crystal  space group  theory  remark  result
Ag5SeF4  I4/m  ML-r2SCAN+rVV10  -  predicted bandgap energy 0.00 eV
CsTmS2  R-3m  ML-r2SCAN+rVV10  4f levels left out  predicted bandgap energy 2.40 eV
TiN(001) on KMgF$_3$(110)  -  ML-r2SCAN+rVV10 with HSE06 band edges  -  barrier height Φ$_{Bn}$ 1.99 eV
SrCa$_2$GeS$_4$  Cm  ML-DFT-HSE06  -  predicted bandgap energy 1.77 eV
amorphous TiAgSe (atomic ratio Ti:Ag:Se = 79:6:15)  -  ML-r2SCAN+rVV10  a learned potential made the glass  density 5.17 g cm⁻³
NbCoTe$_4$ bilayer  -  ML-r2SCAN+rVV10  this method failed a lab check  interfacial work of separation 0.365 J m⁻²
Na$_{21}$Y$_7$Ag$_2$Te$_{22}$S  P2$_1$3  ML-r2SCAN+rVV10  -  conduction-band effective mass 2.9 m_0
ZnIn$_3$Ga$_3$Ge$_2$  P2$_1$/m  ML-DFT-r2SCAN  -  G-modulus 13.2 GPa